Predictions of a model fitted to DFT

Mo(100)/MoSi2N4 monolayer contact
functional: ML-r2SCAN+rVV10
unrelaxed work of adhesion: 1.06 J/m2

Cu3VO5 (copper vanadium oxide) in P21/m
functional: ML-r2SCAN+U and HSE06
optical permittivity ε_opt: 6.59

Al2O3-HfO2-MgO-Bi2O3 glass (33.6 mol% Al2O3, 20 mol% MgO and 9.3 mol% Bi2O3, balance HfO2)
functional: ML-r2SCAN+rVV10
remark: a learned potential made the glass
energy of formation: -3.10 eV atom⁻¹

Mg3FeSiO6 in C2, (10-1) surface
functional: ML-r2SCAN
surface energy σ: 1.01 J/m2

Hf(0001)/LiF(001) (rock salt structure) interface
functional: ML-r2SCAN+rVV10 with HSE06 band edges
n-SBH: 4.86 eV

Zr3Ga3N (zirconium gallium nitride) in Fd-3m
functional: ML-PBEsol
electrical resistivity at 300 K: 127 μΩ·cm

Mo2CS2 in P21/m, Mo and C on each other's sites, charge: 0
functional: ML-r2SCAN
defect formation energy E_form of a closely spaced antisite pair: 6.64 eV

FeGe on 6H-SiC(0001)
functional: ML-r2SCAN
interfacial energy γ: 2.24 J/m2

B5InSb2 in I4/mcm
functional: ML-r2SCAN
Drude plasma energy ħΩ_p: 3.63 eV

HfNi2Ga/6H-SiC(0001) Schottky contact
functional: ML-r2SCAN with HSE06 band edges
remark: this method failed a lab check
n-SBH: 0.80 eV

CuPd(110)/CoSi(001) (FeSi structure) interface
functional: ML-r2SCAN+rVV10
remark: this method failed a lab check
ideal work of separation: 3.55 J/m2

tetragonal HfSiS(001)/tetragonal Si3Ge(110) [diamond structure (100)] stack
functional: ML-r2SCAN+rVV10
remark: this method failed a lab check
ideal work of separation: 0.69 J/m2